Learned estimates of DFT results for materials that may not exist

| Formula | Symmetry | Method | Strongest IR peak position [cm⁻¹] |
|---|---|---|---|
| monoclinic Zr₃CuSn₂O₈ | Cm, no. 8 | ML-PBEsol+U | 373 |